Learned estimates of DFT results (not simulated directly)

Calculations on Ag8Sn3Ge3Se16 (R-3m) with ML-r²SCAN+rVV10 yield a volumetric mass density of 6.12 g/cc.

With ML-r²SCAN+U, we obtain for Sr2LaMoO6 (P-1) a minimum phonon thermal conductivity of 1.07 W/(m·K).

With ML-r²SCAN+U shifted to the HSE06 gap, we obtain for NdV4CrGe2O16 (Ima2) a long-wavelength birefringence of 0.119.

Calculations on CaGa2GeTiO8 (P21/c) with ML-DFT-r2SCAN yield an elastic modulus of 129 GPa.